Approximate values: calculated results with some random noise added.

For the top of the highest hop in which the guest moves for V_Ni-mediated Si_Ni diffusion in fcc nickel, the approximate r²SCAN value is 1.21 eV.
The value we adopt for the approximate r²SCAN top of the highest hop in which the guest moves of Ca migration by the vacancy mechanism in ZnO (P63mc, wurtzite, on Zn's site, paired with a vacancy of Zn, charge -2) is about 0.72 eV.
According to approximate r²SCAN, the top of the highest hop in which the guest moves for V_Ni-mediated W_Ni diffusion in orthorhombic nickel monosilicide equals about 2.16 eV.
The top of the highest hop in which the guest moves obtained with approximate HSE for V_Ga-mediated Ge_Ga diffusion in zinc-blende gallium monophosphide (-2 charge state) is about 2.5 eV.
The approximate HSE data give the top of the highest hop in which the guest moves for V_Ga-mediated Al_Ga diffusion in wurtzite gallium mononitride (-3 charge state) as about 1.9 eV.
Within approximate HSE, the top of the highest hop in which the guest moves for V_Zn-mediated Mg_Zn diffusion in wurtzite zinc monoxide (-2 charge state) comes to about 1.15 eV.
Entry for V_Be-mediated Mg_Be diffusion in wurtzite beryllium monoxide (-2 charge state): approximate r²SCAN top of the highest hop in which the guest moves = about 0.37 eV.
The approximate HSE number for the top of the highest hop in which the guest moves of V_S-mediated Cl_S diffusion in bulk 2H-tungsten(IV) sulfide (+1 charge state) (remark: At the highest saddle the closed shell isn't the lowest electronic state) is about 3.2 eV.
The approximate r²SCAN number for the top of the highest hop in which the guest moves of V_Sn-mediated La_Sn diffusion in rutile tin(IV) oxide (-5 charge state) (remark: The guest and the vacancy have formal charges of one sign, so they may repel, and be kept together only by the definition) is about 0.8 eV.
For the top of the highest hop in which the guest moves of Sc migration by the vacancy mechanism in Ga2O3 (C2/m, β-phase, on Ga's site, paired with a vacancy of Ga, charge -3) (remark: r2SCAN's barrier changed by -0.47 eV from the smaller supercell to the larger, so it may not be converged in the cell's size), approximate r²SCAN yields 1.79 eV.
Applied to V_Co-mediated Ru_Co diffusion in hcp cobalt metal, approximate r²SCAN gives the top of the highest hop in which the guest moves as about 0.96 eV.
Q: What is the approximate r²SCAN top of the highest hop in which the guest moves for V_Ti-mediated Mn_Ti diffusion in hcp titanium? A: 1.1 eV.
Approximate r²SCAN predicts the top of the highest hop in which the guest moves for V_Si-mediated O_Si diffusion in 4H-carborundum (neutral, unpaired electrons: 2) (remark: In r2SCAN the search met a form with two or more host atoms on other elements' sites, 5.6 eV under the path's top; The r2SCAN search in 96 sites also met a path whose top is at only about 6.6 eV; If the spin changes on the way, to 0 unpaired electrons, the barrier in r2SCAN could be as low as 5.44 eV; If the spin changes on the way, to 0 unpaired electrons, the barrier in HSE06 could be as low as 5.82 eV, or lower if opposite spins part; In r2SCAN, in the smaller cell, this record's own spin lies at only 6.23 eV at the highest saddle of the path with 0 unpaired electrons) to be about 7.58 eV.
Based on approximate r²SCAN, the top of the highest hop in which the guest moves for V_Mo-mediated Ge_Mo diffusion in bcc molybdenum is estimated at 1.16 eV.
With exchange and correlation described by approximate HSE, the top of the highest hop in which the guest moves for Be migration by the vacancy mechanism in BAs (F-43m, zinc-blende, on B's site, paired with a vacancy of B, charge -4) (remark: The guest and the vacancy have formal charges of one sign, so they may repel, and be kept together only by the definition; In r2SCAN a form with the empty site further from the guest, or the host further rearranged, lies up to 0.3 eV below the lowest compact form; The r2SCAN search in 216 sites also met a path whose top is at only about 3.1 eV) is about 2.1 eV.
System: V_Ga-mediated Ti_Ga diffusion in zinc-blende gallium(III) antimonide (-2 charge state); functional: approximate r²SCAN; top of the highest hop in which the guest moves: 0.2 eV.
Estimated top of the highest hop in which the guest moves for Se migration by the vacancy mechanism in SiC (F-43m, 3C, on Si's site, paired with a vacancy of Si, charge 0, unpaired electrons: 2) (remark: In r2SCAN the search met a form with two or more host atoms on other elements' sites, 1.6 eV under the path's top) (approximate HSE): 0.5 eV.
We report the approximate r²SCAN top of the highest hop in which the guest moves for V_O-mediated F_O diffusion in zircon-type ZrSiO4 (+3 charge state) (remark: The r2SCAN search in 324 sites also met a path whose top is at only about 2.3 eV) as about 2.92 eV.
